About these data: all values are estimated by a machine-learned model of the named method and are neither calculated nor measured. Some random noise has been added.

The ML-r2SCAN number for the work of separation (relaxed separated slabs minus the joined interface, per unit area, with the impurity on its preferred side) of CuAu(101) on Ru-ended caesium chloride-type RuSi(111) with an amount of S equivalent to 0.25 ML where the two meet (remark: not checked against measurements) is 1.1 J/m².
We report the ML-r2SCAN energy of segregation (dopant at the optimal interface site minus dopant in the semiconductor) for Ge on the Si sublattice at the plane of contact between PdCu3 (relaxed from COD 5910109) and Si(110) (remark: an idealized interface) as about 0.05 eV.
Question: For AlN(10-10) (wurtzite structure) coated with Ni(111), with 1/2 ML of H at the boundary (remark: this method failed its lab check), what is the relaxed work of separation (cost per unit area of detaching the film, with the impurity on the more favourable face) in ML-r2SCAN+rVV10? Answer: 1.7 J/m².
At the ML-HSE06 level, the pairwise binding energy for interstitial Al and F at a site normally held by O on neighbouring sites in La2O3 (remark: all defects neutral) is -0.64 eV.
For an empty Hf lattice site and Cu on the Si sublattice side by side in HfSiO4 (I41/amd) (remark: all defects neutral), the ML-HSE06 defect-pair binding energy is 1.3 eV.
Based on ML-HSE06, the total complex binding energy (summed formation energies of the neutral constituents minus that of the neutral cluster) for a cluster of three Mg and one Sb substituted next to a vacancy in germanium is estimated at about 4.94 eV.
For the Cr3Si (A15)/SiGe(110) interface with the Ga_Si substitutional defect (remark: an idealized interface), the ML-r2SCAN interfacial segregation energy is about -0.7 eV.
We report the ML-r2SCAN dopant segregation energy (best interface site relative to the semiconductor interior, negative if the interface is preferred) for the Na_i defect placed at the LaC2 (relaxed from COD 4124622)-on-Si(001) interface (remark: an idealized interface) as about -0.6 eV.
If ML-r2SCAN+rVV10 is used for In(101) deposited over 0.90 ML of Cl on CoSi2(110) (fluorite structure) (remark: this method has passed no lab check, and failed one on pairs that react), the resulting relaxed separation work (lower of the values for leaving the impurity on the film or on the substrate) is 0.7 J/m².
Within the ML-HSE06 approximation, the interstitial detachment energy (cost of moving the added interstitial far from the cluster, all species neutral) for the complex formed when interstitial N joins a vacancy whose nearest neighbours include one Ge in Si (Fd-3m) takes the value about 4.27 eV.
The predicted film-substrate work of separation (including relaxation, with the impurity remaining on the surface where it is more stable) for a layer of W(110) on a substrate of X2 oxyorthosilicate-type Y2SiO5(-111) with 0.55 ML of Al sandwiched between them (remark: this method failed a lab check: a work of adhesion's change between two substrates), using ML-r2SCAN+rVV10, is 1.9 J/m².
Applied to InGaAs2 (P-4m2) with one Na atom in an interstitial position sitting right next to Na at an interstitial site (remark: all defects neutral), ML-HSE06 gives the defect-pair binding energy as about 1.10 eV.
